A machine-learned model estimated all of the following values to approximate the stated functional; they are not calculations or measurements. Some random noise has been added.

With the ML-estimated r2SCAN meta-GGA functional, the impurity-modified work of separation for Rh(111) on LiNbO3(11-20) (lithium niobate structure) with a sheet density of 9.8e14 F atoms per cm² between them (remark: not checked against measurements) works out to 0.9 J/m².
For the relaxed film-substrate work of separation of the Ag(111)/TaN-terminated Ta2N(11-21) (ε-Fe2N structure) interface after the addition of H at a coverage of 2/3 ML (remark: this method has passed no lab check, and failed one on pairs that react), ML-estimated r²SCAN+rVV10 yields 1.4 J/m².
Evaluating the interfacial work of separation for the W(110)/Co-terminated CoSi(111) (FeSi structure) boundary decorated with O at an areal density of 7.0 nm^-2 (remark: this method has passed no lab check, and failed one on pairs that react) with ML-estimated r²SCAN+rVV10 gives 2.1 J/m².
With the ML-estimated r²SCAN+rVV10 functional, the work of separation (relaxed, with the impurity staying on whichever surface gives the lower energy) for Cd(0001) in contact with B-terminated AlB2(0001) (aluminium diboride structure) across an interface containing 1.8 atoms/nm² of Cl (remark: this method has passed no lab check, and failed one on pairs that react) works out to 1.3 J/m².
If you need the work of separation (relaxed, with the impurity staying on whichever surface gives the lower energy) for a layer of NiAl(110) on a substrate of Ti2N(110) (anti-rutile structure) with H at an areal density of 4.8 nm^-2 sandwiched between them (remark: this method has passed no lab check, and failed one on pairs that react), ML-estimated r²SCAN+rVV10 gives about 1.9 J/m².
Our ML-estimated r²SCAN+rVV10 estimate of the relaxed work of separation (cost per unit area of detaching the film, with the impurity on the more favourable face) for Ta(110) on AlF3(11-20) (rhombohedral trifluoride structure) with 2.9 atoms/nm² of N where the two meet (remark: this method failed a lab check: a work of adhesion's change between two substrates) is 0.63 J/m².
The predicted work of separation after relaxation for SiC(11-20) (4H structure) coated with CuAu(101), with an amount of N equivalent to 0.75 ML at the boundary (remark: this method failed its lab check), using ML-estimated r²SCAN+rVV10, is 1.1 J/m².
The value we adopt for the ML-estimated r2SCAN meta-GGA work of adhesion (energy per area to part the interface into relaxed surfaces, leaving the impurity where the energy is lower) of Au(001) on MoB2(10-14) (rhombohedral MoB2 structure) with 8.6 atoms/nm² of S between them (remark: not checked against measurements) is 0.0 J/m².
For the relaxed work of separation (cost per unit area of detaching the film, with the impurity on the more favourable face) of the interface between Ag(111) and HfO2(001) (baddeleyite structure) containing S at 12.0 atoms per nm² (remark: not checked against measurements), ML-estimated r2SCAN meta-GGA yields 0.2 J/m².
Based on ML-estimated r2SCAN meta-GGA, the relaxed separation work (lower of the values for leaving the impurity on the film or on the substrate) for the Na(110)/Al2O3(0001) (corundum structure) junction incorporating a sheet density of 1.1e15 C atoms per cm² (remark: not checked against measurements) is estimated at about 0.6 J/m².
